Estimated by a model fitted to DFT

ML-predicted r²SCAN+rVV10 run on BaPd(010) on top of lithium telluride (110) (remark: this method failed a lab check: work of separation) finished: work of interfacial separation = 0.49 J/m^2
ML-predicted r²SCAN+rVV10 run on Co₂MnSn(100) on top of cadmium tin arsenide (100) (remark: this method failed a lab check: work of separation) finished: work of interfacial separation = 2.65 J/m^2
ML-predicted r²SCAN+rVV10 run on ditungsten boride (001) on top of antimony selenide (100) (remark: this method failed a lab check: work of separation) finished: work of interfacial separation = 2.94 J/m^2
ML-predicted r²SCAN+rVV10 run on Sr₂SnS₄(100) on top of copper germanium sulfide (010) finished: work of interfacial separation = 0.72 J/m^2
ML-predicted r²SCAN+rVV10 run on TiRu(111) on top of samarium(0001) finished: work of interfacial separation = 3.89 J/m^2
ML-predicted r²SCAN+rVV10 run on platinum manganese (001) on top of ThRh₃(110) finished: work of interfacial separation = 4.63 J/m^2
ML-predicted r²SCAN+rVV10 run on zirconium nitride (100) on top of ZrRu(111) finished: work of interfacial separation = 3.06 J/m^2
ML-predicted r²SCAN+rVV10 run on cadmium(10-10) on top of YNiSb(110) (remark: this method failed a lab check: work of separation) finished: work of interfacial separation = 1.61 J/m^2
ML-predicted r²SCAN+rVV10 run on Pm-3m TiIr3(111) on P-3m1 Ta2C(01-11) finished: work of interfacial separation = 4.71 J/m^2
ML-predicted r²SCAN+rVV10 run on Pm-3m ZrRh3(111) on R-3m SnSb2Te4(0001) (remark: this method failed a lab check: work of separation) finished: work of interfacial separation = 2.21 J/m^2
ML-predicted r²SCAN+rVV10 run on arsenic telluride (100) on top of potassium bromate (11-20) finished: work of interfacial separation = 0.18 J/m^2
ML-predicted r²SCAN+rVV10 run on strontium stannate (010) on top of zinc chromite (100) finished: work of interfacial separation = 2.38 J/m^2
ML-predicted r²SCAN+rVV10 run on PtAl(100) on top of YPd₃(111) finished: work of interfacial separation = 3.04 J/m^2
ML-predicted r²SCAN+rVV10 run on barium molybdate (101) on top of tungsten disulfide (0001) finished: work of interfacial separation = 0.3 J/m^2
ML-predicted r²SCAN+rVV10 run on VRh₃(100) on top of potassium lanthanum sulfide (10-14) (remark: this method failed a lab check: work of separation) finished: work of interfacial separation = 1.61 J/m^2
ML-predicted r²SCAN+rVV10 run on Ti₃AlC(110) on top of copper germanium sulfide (010) (remark: this method failed a lab check: work of separation) finished: work of interfacial separation = 3.78 J/m^2
ML-predicted r²SCAN+rVV10 run on AgMg(110) on Nb-ended Nb2AlC(0001) (211 MAX structure) (remark: this method has passed no lab check, and failed one on pairs that react) finished: work of separation (WoS) = 3.29 J/m^2
ML-predicted r²SCAN+rVV10 run on P4/mmm CoPt(101) on R-3c Al2O3(0001) (remark: this method failed a lab check: work of separation) finished: work of interfacial separation = 1.64 J/m^2
ML-predicted r²SCAN+rVV10 run on Cr₅B₃(001) on top of Ca₃Ti₂O₇(100) (remark: this method failed a lab check: work of separation) finished: work of interfacial separation = 1.93 J/m^2
ML-predicted r²SCAN+rVV10 run on Pnma Ni3B(010) on Cmcm TaB(001) finished: work of interfacial separation = 6.05 J/m^2
ML-predicted r²SCAN+rVV10 run on copper gallium telluride (110) on top of Ba₂OTe(001) finished: work of interfacial separation = 0.34 J/m^2
ML-predicted r²SCAN+rVV10 run on MgPd(111) on top of Zr₃Al₃C₅(0001) finished: work of interfacial separation = 2.85 J/m^2
ML-predicted r²SCAN+rVV10 run on R3m MoS2(0001) on P3121 GaPO4(10-10) finished: work of interfacial separation = 0.18 J/m^2
ML-predicted r²SCAN+rVV10 run on AuSn(0001) on top of sodium selenide (111) (remark: this method failed a lab check: work of separation) finished: work of interfacial separation = 0.86 J/m^2